Calculated results with some random noise added

Within approximate HSE06, S occupying one N site and the N interstitial side by side in wurtzite AlN [P63mc] (remark: S_N–N_i(+4) has rearranged away from the named sites; S_N–N_i(+4) may not be converged) is found to have an equilibrium binding energy at the valence band's top of -0.66 eV.